# Surrogate-model predictions for materials that may not exist

| Crystal | Space group | Theory | Longitudinal sound speed [km/s] |
|---|---|---|---|
| tetragonal CuAsSbO6 | P4_2nm | ML-r2SCAN+U | 7.07 |
| cubic SrMg | Pm-3m | ML-r²SCAN | 3.86 |